At the ML-HSE06+SOC level, In0.5625Ga0.4375As0.875P0.125/AlAs0.375Sb0.625 on GaAs(001) (remark: this method failed a lab check) shows an E_v(In0.5625Ga0.4375As0.875P0.125) - E_v(AlAs0.375Sb0.625) of -0.26 eV.

According to ML-r2SCAN+rVV10 with HSE06 band edges, the gold(110)–titanium trisulfide monolayer interface (remark: this method failed a lab check) has an E_c − E_F at the interface of 0.22 eV.

According to ML-r²SCAN, amorphous Ti57S43 oxynitride with 16% N (remark: a learned potential made the glass) has a form. energy of -2.25 eV atom⁻¹.

At the ML-r²SCAN level, Ga4 In5 Ir4 Pr2 Sr1 [Ibam] shows a room-temperature resistivity of 69 μΩ·cm.

At the ML-r²SCAN level, LaTa(PO4)2(SO4) [Cc] shows an electron effective mass m* of 5.5 m_e.

At the ML-r2SCAN+rVV10 level, lanthanum scandate (001) (orthorhombic perovskite type) with a Pt3Sn(111) overlayer (remark: this method failed a lab check) shows a separation work of 1.28 J/m^2.

According to ML-r²SCAN, As2 In3 Na3 O14 W1 [P321] has a G-modulus of 28.1 GPa.

At the ML-r2SCAN+rVV10 with HSE06 band edges level, cubic boron arsenide (110) with a cubic lanthanum tristannide (110) overlayer (remark: this method failed a lab check) shows an E_c − E_F at the interface of 1.47 eV.

According to ML-r²SCAN, Pb6Ca4(O2)(SO4)6 [P3] has a formation energy from the elements of -1.95 eV atom⁻¹.

According to ML-r2SCAN+rVV10, amorphous Si-Y-Hf-O-N (cation ratio Si:Y:Hf = 86:10:4, N/(N+O) = 0.3) (remark: a learned potential made the glass) has a Young's modulus of 116 GPa.

At the ML-r2SCAN and r2SCAN+rVV10 level, Cd1 Co1 S1 Se1 [R3m] shows a static dielectric constant of 9.8.

According to ML-GGA-PBEsol, V3Ge4 [Cmcm] has a formation energy from the elements of -0.25 eV atom⁻¹.